In place of calculations or measurements, all entries below give a machine-learned model's estimate of what the named method would yield. Some random noise has been added.

In this work, the segregation energy per dopant atom for the VIr/Si (111) interface with Sn at a site normally held by Si (remark: an idealized interface) at the ML-r2SCAN meta-GGA level is -0.5 eV.
Here the interfacial dopant segregation energy for the HfMo₂/SiGe (001) interface with an extra Zn atom between lattice sites (remark: an idealized interface) is given by ML-r2SCAN meta-GGA as -2.7 eV.
With ML-r2SCAN meta-GGA, the segregation energy (negative when the best interface site is more stable than a site inside the semiconductor) for an interstitial B atom at the La₅Si₃/Si (001) interface (remark: an idealized interface) is -2.72 eV.
In the ML-r2SCAN meta-GGA description of RhSb on Si (001) with one B atom in an interstitial position at the interface (remark: an idealized interface), the segregation energy (energy change on moving the dopant from inside the semiconductor to its most stable interface site) is about -3.2 eV.
